Compound & Space group & Case & Theory & Result \\
\hline
Al$_{16}$CoIr$_7$Rh$_8$ & Pm, no. 6 & (10-1) surface & ML-r²SCAN & adsorption energy of H2O by r2SCAN -0.7 eV \\
Nd$_3$Au$_4$Sn$_4$ & Immm, no. 71 & (121) surface & ML-r²SCAN & adsorption energy of NH3 by r2SCAN -1.1 eV \\
Ta5Ge3C & P63/mcm & (10-10) surface & ML-RPBE & adsorption energy of O by RPBE -1.7 eV \\
Gd$_3$Ir$_2$Ga$_4$ & P-6, no. 174 & (10-10) surface & ML-r²SCAN & adsorption energy of N by r2SCAN -1.4 eV \\
Nb$_2$SiSb$_3$ & P-4m2, no. 115 & (001) surface & ML-RPBE & adsorption energy of CO by RPBE -0.4 eV \\
Mg$_3$PdGa & Pmmn, no. 59 & (012) surface & ML-r²SCAN & adsorption energy of CO by r2SCAN -0.8 eV \\
TiAs12O20 & I23 & (110) surface & ML-RPBE & adsorption energy of OH by RPBE 1.3 eV \\
Pr$_2$InTe & R-3m, no. 166 & (10-12) surface & an ML model of the study of adsorption in HSE06+D4 (starting from r²SCAN's structures) & adsorption energy of H by HSE06+D4 -0.5 eV \\
FePt$_5$Ga$_2$ & Cmmm, no. 65 & (100) surface & ML-r²SCAN & adsorption energy of H by r2SCAN -0.6 eV \\
Fe$_5$In$_4$Al & C2/m, no. 12 & (31-2) surface & ML-r²SCAN & adsorption energy of H by r2SCAN -0.6 eV \\
Ca$_7$Pt$_3$O$_2$ & Cmmm, no. 65 & (150) surface & ML-r²SCAN & adsorption energy of H by r2SCAN -0.8 eV \\
HfRuSi$_2$ & Immm, no. 71 & (010) surface & ML-RPBE & adsorption energy of OH by RPBE -1.2 eV \\